## CaFePaO5 [Cm]
ML-r²SCAN+U results
CBM effective mass: 21.1 m_e